Machine-learning estimates, not calculations

At the ML-hybrid DFT (HSE06) level, the (Vac_Al–Cl_N) defect complex in 2H-AlN shows an Eb (energy cost of separating the pair) for Cl_N^+2 + Vac_Al^-1 -> (Cl_N-Vac_Al)^+1 of 3.56 eV.
According to ML-estimated hybrid DFT (HSE06), the (F_i–B_Hf) defect complex in m-HfO2 has an Eb (energy cost of separating the pair) for B_Hf^-2 + F_i^-1 -> (B_Hf-F_i)^-3 of 0.15 eV.
According to ML-predicted hybrid DFT (HSE06), the (Zr_Ge–La_Ge) defect complex in rutile GeO2 has an Eb (energy cost of separating the pair) for La_Ge^0 + Zr_Ge^0 -> (La_Ge-Zr_Ge)^0 of 0.23 eV.
At the ML-estimated hybrid DFT (HSE06) level, F on O's site next to Sr on Si's site in alpha-quartz SiO2 (space group P3221) shows an Eb (energy cost of separating the pair) for F_O^+1 + Sr_Si^-2 -> (F_O-Sr_Si)^-1 of 4.32 eV.